# Learned estimates of DFT results for materials that may not exist (not calculations)

1. MoIr3/c-BN (110) interface: ML-DFT-r2SCAN γ_int 4.31 J/m²